Estimates, from a fitted model

Each compound, then its ML-estimated melting temperature T_m [kelvins]
SnSi₂ is 1093
CaLaCl5 is 974
EuInAlTe₄ is 1152
Tc₂HBr₉ is 441
CsC₂N₃ is 564
Dy₃Al₀.₅Si₀.₉₅Sn₀.₀₅S₇ is 1574
V₂O is 2112
Br4S is 308
MgGa₂GeS₆ is 1195
AgAsO₂ is 809
Mo₃PtSi₃ is 1953
PdBr₄ is 423
Sr₅Sn₂P₆ is 1476
La₄As₃ is 2096
K₂PtC₄O₄ is 827
SrICl is 975